Surrogate-model predictions

4H-SiC, complex of As substituting for C and S in place of one C atom
functional: ML-HSE06
pair binding energy at total charge 0: -0.01 eV